Values estimated by a neural network for materials that may not exist (not simulated directly):

rhombohedral InGeS (R-3m, No. 166), point defect Sb_S, in the growth environment that most promotes this defect by ML-r²SCAN+rVV10 with HSE06 band edges (remark: further charges may be stable) => formation energy with Fermi level at valence band top (charge 0) 1.25 eV
monoclinic AgSO3F (P21, No. 4), point defect Sr_Ag, in the growth environment that most promotes this defect by ML-r²SCAN with HSE06 band edges (remark: further charges may be stable) => formation energy with Fermi level at valence band top (charge 0) 3.33 eV
orthorhombic ZnHgAsCl (Pna21, No. 33), point defect V_Cl, in the growth environment that most promotes this defect by ML-r²SCAN+rVV10 with HSE06 band edges (remark: further charges may be stable) => formation energy with Fermi level at valence band top (charge 0) 1.06 eV
rhombohedral LiSbF6 (R-3, No. 148), point defect O_F, in the growth environment that most promotes this defect by ML-r²SCAN with HSE06 band edges (remark: further charges may be stable) => formation energy with Fermi level at valence band top (charge 0) 1.97 eV